Fm-3m KH (100)/Pa-3 SrN2O6 (100) was studied in ML-r²SCAN+rVV10 with HSE06 band edges, where its band offset VBM(KH) − VBM(SrN2O6) equals 4.40 eV.